# A fitted model's guesses (not simulated directly)

We ran ML-r2SCAN on YInMo2PtAu (space group P-62m) and found that its longitudinal sound velocity v_L is 4.4 km s⁻¹. We ran ML-r2SCAN on CrTh2WN6 (space group Fm-3m) and found that its longitudinal sound velocity v_L is 6.3 km s⁻¹. When Mn2Co4Si6Ni3O21 (space group P-1) is calculated with ML-r2SCAN, the longitudinal sound velocity v_L is 7.3 km s⁻¹. When orthorhombic CaMg4V4Ge16 (space group P212121) is calculated with ML-r2SCAN+U, the longitudinal sound velocity v_L is 5.5 km s⁻¹. We ran ML-r2SCAN on cubic Ca2CuSe4 (space group Fd-3m) and found that its longitudinal sound velocity v_L is 4.1 km s⁻¹. When orthorhombic In3Zn3Ba2 (space group Pmmm) is calculated with ML-r2SCAN, the longitudinal sound velocity v_L is 3.1 km s⁻¹. We ran ML-r2SCAN on monoclinic Pd3BaP2 (space group C2/m) and found that its longitudinal sound velocity v_L is 4.3 km s⁻¹. When cubic Zn2Ni6Ca3 (space group Im-3m) is calculated with ML-r2SCAN, the longitudinal sound velocity v_L is 5.1 km s⁻¹. When orthorhombic Ni2Y7Te2 (space group Imm2) is calculated with ML-r2SCAN, the longitudinal sound velocity v_L is 4.3 km s⁻¹. When hexagonal Cr4C2OS (space group P-6m2) is calculated with ML-r2SCAN, the longitudinal sound velocity v_L is 7.7 km s⁻¹. When LaYScAlO6 (space group P-1) is calculated with ML-r2SCAN, the longitudinal sound velocity v_L is 7.5 km s⁻¹. When orthorhombic ordered Ba0.5Sr3.5MgAu3 (space group Pnma) is calculated with ML-r2SCAN, the longitudinal sound velocity v_L is 2.7 km s⁻¹. We ran ML-r2SCAN on Y5Zn4 (space group C2/m) and found that its longitudinal sound velocity v_L is 4.1 km s⁻¹. We ran ML-r2SCAN on monoclinic Nb3Ta8 (space group C2/m) and found that its longitudinal sound velocity v_L is 4.3 km s⁻¹. When La2OsPtSi4 (space group Amm2) is calculated with ML-r2SCAN, the longitudinal sound velocity v_L is 5.0 km s⁻¹. When triclinic Pt2Ag3InZnSr2 (space group P-1) is calculated with ML-r2SCAN, the longitudinal sound velocity v_L is 3.2 km s⁻¹. When trigonal VBePF6 (space group P-31c) is calculated with ML-r2SCAN+U, the longitudinal sound velocity v_L is 5.5 km s⁻¹. When orthorhombic Zn5ScLa6 (space group Cmmm) is calculated with ML-r2SCAN, the longitudinal sound velocity v_L is 3.5 km s⁻¹. When monoclinic Bi2V3AlTb (space group Pm) is calculated with ML-r2SCAN, the longitudinal sound velocity v_L is 3.9 km s⁻¹. We ran ML-r2SCAN+rVV10 on hexagonal TiHSe (space group P-6m2) and found that its longitudinal sound velocity v_L is 6.0 km s⁻¹. We ran ML-r2SCAN on trigonal ZrPd3Ba4 (space group P3121) and found that its longitudinal sound velocity v_L is 2.7 km s⁻¹. We ran ML-r2SCAN on AlZn2Sn3Ir3 (space group R-3m) and found that its longitudinal sound velocity v_L is 4.2 km s⁻¹. We ran ML-r2SCAN on hexagonal PtTc7Hf8C16 (space group P63/mmc) and found that its longitudinal sound velocity v_L is 6.8 km s⁻¹. When hexagonal Ta3Sc8SiTeS18 (space group P63/mmc) is calculated with ML-r2SCAN, the longitudinal sound velocity v_L is 4.9 km s⁻¹. We ran ML-r2SCAN on TiTa3C (space group P4/nmm) and found that its longitudinal sound velocity v_L is 4.9 km s⁻¹. When hexagonal Ag3Ti3Zr2O10 (space group P63/mmc) is calculated with ML-r2SCAN, the longitudinal sound velocity v_L is 6.1 km s⁻¹. We ran ML-r2SCAN on monoclinic ZnAg3Ca2 (space group Cm) and found that its longitudinal sound velocity v_L is 3.6 km s⁻¹. When triclinic C21H19Mg (space group P1) is calculated with ML-r2SCAN+rVV10, the longitudinal sound velocity v_L is 3.7 km s⁻¹. We ran ML-r2SCAN on tetragonal RuMnSrAs2 (space group I-4m2) and found that its longitudinal sound velocity v_L is 4.2 km s⁻¹. When trigonal NbZr2Ba3O9 (space group P-3m1) is calculated with ML-r2SCAN+U, the longitudinal sound velocity v_L is 6.8 km s⁻¹. We ran ML-r2SCAN on Sr2Rh3GaSn4 (space group Pc) and found that its longitudinal sound velocity v_L is 3.9 km s⁻¹. We ran ML-r2SCAN on rhombohedral Pd7GaSc7Ca (space group R3m) and found that its longitudinal sound velocity v_L is 4.6 km s⁻¹.